Estimates from a network trained on simulations for possibly hypothetical materials:

tetragonal CdSiAs2(110) with an orthorhombic VB(010) overlayer by ML-r2SCAN+rVV10 with HSE06 band edges (remark: this method failed a lab check) → n-type barrier height 0.77 eV
tetragonal MgHf2Cu (space group P4/mmm) by ML-DFT-r2SCAN → bulk modulus K 94 GPa
Sc3BeV3B2O16 (space group Cm) by an ML model of an optimally tuned hybrid with spin-orbit coupling → estimated bandgap energy 5.03 eV
monoclinic LuAsO4 (space group P2_1/c), native arsenic interstitial, growth conditions giving the lowest defect formation energy by ML-r2SCAN with HSE06 band edges (remark: further charges may be stable) → defect formation enthalpy with the Fermi energy at midgap 4.20 eV
monoclinic Ba2IrIn (space group Cm), (001) surface plane by ML-r2SCAN+rVV10 → vacuum work function 2.45 eV
tetragonal Ti3WRu2 (space group P4/mmm) by ML-DFT-r2SCAN → intraband plasma frequency 5.35 eV
Ga4RhNi (space group P4/mmm) by ML-r2SCAN, quasi-harmonic to first order → average linear CTE at 300 K (r2SCAN) 13.7 10⁻⁶/K
Ni3Hf deposited on amorphous Al2O3 by ML-DFT-r2SCAN (remark: a learned potential made the glass) → unrelaxed work of separation 2.12 J/m2
monoclinic Si41C39 (space group Cm), temperature: 300 K by ML-DFT-r2SCAN → lattice thermal conductivity without isotope scattering 224 W/m-K
monoclinic Ca2MnZrO6 (space group P2_1/c) by ML-r2SCAN+U → estimated bandgap energy 2.51 eV
orthorhombic HfFe (space group Cmcm), (061) surface plane by ML-DFT-PBEsol → vacuum work function 4.06 eV
BiAl0.75Sc0.25O3/KTa0.75Sb0.25O3 interface, strained to Ba0.5Sr0.5TiO3 (001) by an ML model of a dielectric-dependent hybrid + SOC (remark: this method failed a lab check) → ΔE_v (BiAl0.75Sc0.25O3 relative to KTa0.75Sb0.25O3) 0.96 eV